{"formula": "Al2SbP", "sg": "P-4m2", "xc": "ML-r2SCAN", "largest longitudinal e [C/m²]": 0.1}
{"formula": "Na3LiMnBiTeO10", "sg": "R3m, no. 160", "xc": "ML-r2SCAN", "largest longitudinal e [C/m²]": 0.7}
{"formula": "Mn4CdP12O27", "sg": "Pm, no. 6", "xc": "ML-r2SCAN+U and HSE06", "largest longitudinal e [C/m²]": 0.4}
{"formula": "Ba3Sb2P", "sg": "P-62m, no. 189", "xc": "ML-r2SCAN", "largest longitudinal e [C/m²]": 0.0}
{"formula": "AgNbMoO6", "sg": "R3", "xc": "ML-r2SCAN", "largest longitudinal e [C/m²]": 4.8}
{"formula": "U3O7F", "sg": "Amm2, no. 38", "xc": "ML-r2SCAN+U and HSE06", "largest longitudinal e [C/m²]": 0.8}
{"formula": "Pr4S4Te3", "sg": "Cm, no. 8", "xc": "ML-r2SCAN", "largest longitudinal e [C/m²]": 0.4}
{"formula": "Ca2MgSbAs", "sg": "Cmc21", "xc": "ML-r2SCAN+rVV10 and r2SCAN", "largest longitudinal e [C/m²]": 0.3}
{"formula": "Mg2HgCdSe4", "sg": "I-42m", "xc": "ML-r2SCAN+rVV10 and r2SCAN", "largest longitudinal e [C/m²]": 0.3}
{"formula": "Li2TeSe2S", "sg": "Cc, no. 9", "xc": "ML-r2SCAN+rVV10 and r2SCAN", "largest longitudinal e [C/m²]": 0.7}
{"formula": "Cs4CdV5O15F", "sg": "P4, no. 75", "xc": "ML-r2SCAN", "largest longitudinal e [C/m²]": 0.6}
{"formula": "AgSbWO6", "sg": "R3, no. 146", "xc": "ML-r2SCAN", "largest longitudinal e [C/m²]": 2.6}
{"formula": "NaSc4O10", "sg": "Pmm2, no. 25", "xc": "ML-r2SCAN+U and HSE06", "largest longitudinal e [C/m²]": 0.6}
{"formula": "Cs16Ag9Bi6Te2As", "sg": "P1, no. 1", "xc": "ML-r2SCAN+rVV10 and r2SCAN", "largest longitudinal e [C/m²]": 0.1}
{"formula": "BeZnP4", "sg": "P4_3, no. 78", "xc": "ML-r2SCAN", "largest longitudinal e [C/m²]": 0.0}
{"formula": "K9Na3CdBe5F24", "sg": "R3, no. 146", "xc": "ML-r2SCAN", "largest longitudinal e [C/m²]": 0.2}
{"formula": "Sr3FeSc2O8", "sg": "P1, no. 1", "xc": "ML-r2SCAN+U and HSE06", "largest longitudinal e [C/m²]": 1.3}
{"formula": "Mg2BeZnSe4", "sg": "Cmc21", "xc": "ML-r2SCAN+rVV10 and r2SCAN", "largest longitudinal e [C/m²]": 0.2}
{"formula": "Al4Sn3O12", "sg": "P1, no. 1", "xc": "ML-r2SCAN", "largest longitudinal e [C/m²]": 0.6}
{"formula": "V4SiTe4S4", "sg": "F-43m, no. 216", "xc": "ML-r2SCAN and PBEsol+U", "largest longitudinal e [C/m²]": 0.1}
{"formula": "LiCd2AlTe4", "sg": "I-42m, no. 121", "xc": "ML-r2SCAN+rVV10 and r2SCAN", "largest longitudinal e [C/m²]": 0.1}
{"formula": "SrLa2Se4", "sg": "I-42d, no. 122", "xc": "ML-r2SCAN+rVV10 and r2SCAN", "largest longitudinal e [C/m²]": 0.3}
{"formula": "ZnV4S8", "sg": "F-43m, no. 216", "xc": "ML-r2SCAN", "largest longitudinal e [C/m²]": 0.1}
{"formula": "MnP2O6", "sg": "Cm, no. 8", "xc": "ML-r2SCAN+U and HSE06", "largest longitudinal e [C/m²]": 0.4}
{"formula": "Nb3SCl7", "sg": "P3m1, no. 156", "xc": "ML-r2SCAN+rVV10 and r2SCAN", "largest longitudinal e [C/m²]": 0.2}
{"formula": "ZnTiO3", "sg": "R32", "xc": "ML-r2SCAN", "largest longitudinal e [C/m²]": 1.5}
{"formula": "Pb6Zr6HCl18", "sg": "P1, no. 1", "xc": "ML-r2SCAN and HSE06", "largest longitudinal e [C/m²]": 0.5}
{"formula": "CaCd4Se5", "sg": "I-4, no. 82", "xc": "ML-r2SCAN+rVV10 and r2SCAN", "largest longitudinal e [C/m²]": 0.3}
{"formula": "CoS(SH)", "sg": "Pmn2_1, no. 31", "xc": "ML-r2SCAN", "largest longitudinal e [C/m²]": 0.3}
{"formula": "Na4SnSi2Se6", "sg": "C2, no. 5", "xc": "ML-r2SCAN", "largest longitudinal e [C/m²]": 0.5}
{"formula": "SrMn2SnO6", "sg": "R3", "xc": "ML-r2SCAN+U and HSE06", "largest longitudinal e [C/m²]": 0.7}
{"formula": "Sr2Y2O5", "sg": "Ima2, no. 46", "xc": "ML-r2SCAN", "largest longitudinal e [C/m²]": 0.7}